Mn2Cd6Co4Te9S3 (P2/c) | ML-r2SCAN+rVV10 | vibrational free energy at 298 K -48 meV atom⁻¹
Zr<sub>3</sub>CCl<sub>8</sub> (Fmmm) | ML-r2SCAN+rVV10 | vibrational free energy at 298 K -8 meV atom⁻¹
KH<sub>7</sub>C<sub>5</sub>N<sub>8</sub> (P1) | ML-r2SCAN+rVV10 | vibrational free energy at 298 K 167 meV atom⁻¹
intermetallic LaNiBi (F-43m) | ML-r2SCAN | vibrational free energy at 298 K -58 meV atom⁻¹